Estimates for ideal, clean interfaces

AlInP2(100) [zincblende (110)]/ZnIn2Se4(100)
functional: estimated r2SCAN+rVV10
work of separation (WoS): 0.7 J/m2

Fd-3m ScNi2(111) on F-43m TiCoSb(100)
functional: estimated r2SCAN+rVV10
remark: this method failed a lab check: work of separation
work of separation (WoS): 2.9 J/m2

AgI(110)/cubic LaAlO3(110)
functional: estimated r2SCAN+rVV10
work of separation (WoS): 0.5 J/m2

MnGa(001)/PdGe(011)
functional: estimated r2SCAN+rVV10
work of separation (WoS): 2.7 J/m2